Surrogate-model predictions.

When a tetragonal BaCu$_{2}$O$_{2}$(001)/cubic CaS(100) junction is calculated with ML-r²SCAN+rVV10 with HSE06 band edges, the valence band offset (BaCu$_{2}$O$_{2}$ relative to CaS) is 0.19 eV.
We ran ML-r²SCAN+rVV10 with HSE06 band edges on an orthorhombic GdAlO$_{3}$(100)/cubic HfPdSn(110) junction (remark: 4f levels left out) and found that its valence band offset (GdAlO$_{3}$ relative to HfPdSn) is -4.22 eV.
We ran ML-r²SCAN+rVV10 with HSE06 band edges on a tetragonal InGaAs$_{2}$(100) [zincblende (110)]/rhombohedral Al$_{4}$C$_{3}$(0001) junction and found that its valence band offset (InGaAs$_{2}$ relative to Al$_{4}$C$_{3}$) is 0.29 eV.
When a tetragonal Bi$_{2}$O$_{2}$Se(103)/tetragonal Ba$_{2}$CaWO$_{6}$(001) junction is calculated with ML-r²SCAN+rVV10 with HSE06 band edges, the valence band offset (Bi$_{2}$O$_{2}$Se relative to Ba$_{2}$CaWO$_{6}$) is 1.84 eV.
We ran ML-r²SCAN+rVV10 with HSE06 band edges on a cubic AlSb(110)/cubic BaO(100) junction and found that its valence band offset (AlSb relative to BaO) is 1.91 eV.
When a rhombohedral MoS$_{2}$(0001)/cubic CdS(110) junction is calculated with ML-r²SCAN+rVV10 with HSE06 band edges, the valence band offset (MoS$_{2}$ relative to CdS) is 0.85 eV.
When a cubic K$_{2}$S(110)/monoclinic LaTaO$_{4}$(100) junction is calculated with ML-r²SCAN+rVV10 with HSE06 band edges, the valence band offset (K$_{2}$S relative to LaTaO$_{4}$) is 1.75 eV.
When Pbam Bi2Al4O9(100) on P63/mmc MoTe2(0001) is calculated with ML-r²SCAN+rVV10 with HSE06 band edges, the valence band offset (Bi$_{2}$Al$_{4}$O$_{9}$ relative to MoTe$_{2}$) is -0.63 eV.
When a trigonal MgI$_{2}$(0001)/cubic SiGe(110) junction is calculated with ML-r²SCAN+rVV10 with HSE06 band edges, the valence band offset (MgI$_{2}$ relative to SiGe) is -1.91 eV.
We ran ML-r²SCAN+rVV10 with HSE06 band edges on a cubic ErAuSn(110)/rhombohedral Fe$_{2}$O$_{3}$(10$\bar{1}$1) junction (remark: 4f levels left out) and found that its valence band offset (ErAuSn relative to Fe$_{2}$O$_{3}$) is 2.56 eV.
When a cubic PbTiO$_{3}$(110)/tetragonal SnO$_{2}$(110) junction, coincidence cell 3 is calculated with ML-r²SCAN+rVV10 with HSE06 band edges, the valence band offset (PbTiO$_{3}$ relative to SnO$_{2}$) is 1.33 eV.
When P4/nmm NaMgAs(101) on Fm-3m GeTe(100), fit 2 is calculated with ML-r²SCAN+rVV10 with HSE06 band edges, the valence band offset (NaMgAs relative to GeTe) is -0.61 eV.
When a tetragonal InGaP$_{2}$(112) [zincblende (110)]/cubic Na$_{2}$Te(111) junction is calculated with ML-r²SCAN+rVV10 with HSE06 band edges, the valence band offset (InGaP$_{2}$ relative to Na$_{2}$Te) is 0.15 eV.
We ran ML-r²SCAN+rVV10 with HSE06 band edges on a cubic KCl(100)/cubic PbTe(100) junction and found that its valence band offset (KCl relative to PbTe) is -3.15 eV.
We ran ML-r²SCAN+rVV10 with HSE06 band edges on an orthorhombic Ca$_{3}$GeO(001)/tetragonal CuGaSe$_{2}$(110) junction and found that its valence band offset (Ca$_{3}$GeO relative to CuGaSe$_{2}$) is 1.14 eV.
When a tetragonal CuGaS$_{2}$(110)/cubic RuSi(110) junction is calculated with ML-r²SCAN+rVV10 with HSE06 band edges, the valence band offset (CuGaS$_{2}$ relative to RuSi) is -0.84 eV.
We ran ML-r²SCAN+rVV10 with HSE06 band edges on a cubic AlSb(110)/cubic DyNiSb(110) junction (remark: 4f levels left out) and found that its valence band offset (AlSb relative to DyNiSb) is -0.60 eV.
When an orthorhombic AlGaN$_{2}$(110) [wurtzite (10-10)]/orthorhombic KO(110) junction is calculated with ML-r²SCAN+rVV10 with HSE06 band edges, the valence band offset (AlGaN$_{2}$ relative to KO) is -0.19 eV.
We ran ML-r²SCAN+rVV10 with HSE06 band edges on F-43m InP(110) on R-3m Sb2Te3(0001) and found that its valence band offset (InP relative to Sb$_{2}$Te$_{3}$) is -0.40 eV.
We ran ML-r²SCAN+rVV10 with HSE06 band edges on a cubic La$_{2}$Hf$_{2}$O$_{7}$(110)/orthorhombic BaZnF$_{4}$(110) junction and found that its valence band offset (La$_{2}$Hf$_{2}$O$_{7}$ relative to BaZnF$_{4}$) is 1.64 eV.
When a tetragonal MgF$_{2}$(100)/SnF$_{2}$(011) (P2$_{1}$2$_{1}$2$_{1}$) junction is calculated with ML-r²SCAN+rVV10 with HSE06 band edges, the valence band offset (MgF$_{2}$ relative to SnF$_{2}$) is -4.30 eV.
When a trigonal Te(10$\bar{1}$0)/cubic LiZnN(110) junction is calculated with ML-r²SCAN+rVV10 with HSE06 band edges, the valence band offset (Te relative to LiZnN) is 0.53 eV.
We ran ML-r²SCAN+rVV10 with HSE06 band edges on a cubic CaSe(100)/cubic BaTe(100) junction and found that its valence band offset (CaSe relative to BaTe) is -0.38 eV.
We ran ML-r²SCAN+rVV10 with HSE06 band edges on a tetragonal Cu$_{2}$ZnSiTe$_{4}$(110)/rhombohedral Bi$_{2}$Te$_{3}$(0001) junction and found that its valence band offset (Cu$_{2}$ZnSiTe$_{4}$ relative to Bi$_{2}$Te$_{3}$) is 0.56 eV.